# Predictions of a model fitted to DFT for materials that may not exist (not simulated directly)

crystal & space group & method & remark & result \\
\hline
rock salt-structured LiCl(110)–Ag(001) interface & - & ML-r²SCAN+rVV10 & this method failed a lab check & contact angle 129 ° \\
HfTeSi & P-62m & ML-r2SCAN & - & ε2^inter(0.5 eV) 23.4 \\
YMgAg₂Al₄ intermetallic & R3̄m & ML-r2SCAN & - & rms band velocity at the Fermi level 7.51 ×10⁵ m/s \\
Ba2LaAl5Zn4In8 & C2 & ML-r2SCAN & - & resistivity–mean free path product along the worst axis 39.1 ×10⁻¹⁶ Ω m² \\